At the ML-DFT-r2SCAN level, Fe and Ga on each other's sites in Fe2Ga5 (P4/mbm) (charge: 0) shows a site-exchange energy for two neighboring atoms of 1.24 eV.
At the ML-r2SCAN+rVV10 level, Sr₂SnPdS₄O₁₂(010) surface (P1, no. 1) shows an E_vac − E_VBM of 5.99 eV.